Estimates, from a fitted model

For each compound: ML-estimated refractive index; ML-estimated shear modulus [GPa]
Ni2Ag2Te3O12 2.1 43
MnSnPb2F8 1.8 20
Rb2Ca(CO3)2 1.6 23
KBe4SbS7 2.3 23
AlCa3H13O20Te3 1.7 29
CsCu3S2FO9 1.7 26
Ce2Se2Te 2.9 27
KCoCl3 1.7 10
K3TlI4 1.9 6.3
CsO5TiV 2.0 37
Sn0.01Pb0.99Cl4 2.0 5.4
TaAg3Se4 2.4 10
P4/mmm (NH4)2ZnCl4 1.6 10
Cd2ZnO3 2.2 37
Cs6Cr3Zn2Te2O18 1.9 19
CaNa2Si4Cr4O16 1.9 80
R-3 Be2SiN4 2.0 120
Mg(BF4)F 1.3 25
SrNb2As2O11 1.9 42
SiRb4 2.4 3.0
Ag2Mn2(SO4)3 1.7 23
CaTeH8N4 1.9 12